Estimates, from a fitted model

Columns: ML-estimated highest optical mode frequency [cm⁻¹]; ML-estimated formation energy [eV/atom]; ML-estimated heat conductivity [W/m·K]; ML-estimated indentation hardness [HV]; ML-estimated mean atomic volume [Å^3]
tetragonal Si0.93Al0.07O1.984H0.019 (space group #136): 1000 -3.08 32.8 2623 8.12
Ba2LiIO6: 700 -2.12 2.24 524 13.69
GaSrGeH: 1100 -0.48 4.12 436 19.60
Re2Na2BaSb2O12: 910 -1.95 1.59 511 14.76
beryllium iron hydride (Be2FeH6): 2300 -0.11 6.4 497 5.96
Ba1.9Sr0.1NiWO6: 830 -2.62 3.40 880 13.11
calcium manganese ruthenium oxide (CaMnRu2O6): 660 -1.84 3.80 1037 10.86
TiS2O8: 1300 -1.90 3.03 471 12.07
Hg3Pr6As4S18: 380 -1.27 0.68 189 23.3
CsN3F2: 1600 -1.09 0.88 62 20.3
AgBa2IO6: 690 -1.73 1.21 487 15.27
Rb2KY0.98Cr0.02Cl6: 290 -2.41 1.00 68 33.0
CsTaSi3O9: 1200 -3.05 2.45 822 15.11
HgAgSeBr: 240 -0.37 0.321 46.1 27.9
NbH5: 2100 0.05 16.0 301 7.77
titanium gadolinium manganese sulfide (Ti1.84Gd0.16MnS6): 400 -1.24 2.66 218 19.27